{"compound": "niobium ditelluride/boron phosphide (001) contact", "method": "ML-r²SCAN with HSE06 band edges", "remark": "this method failed a lab check", "E_c − E_F at the interface [eV]": 1.0}
{"compound": "WIr on InGaAs2(110)", "method": "ML-r²SCAN with HSE06 band edges", "remark": "this method failed a lab check", "E_c − E_F at the interface [eV]": -0.2}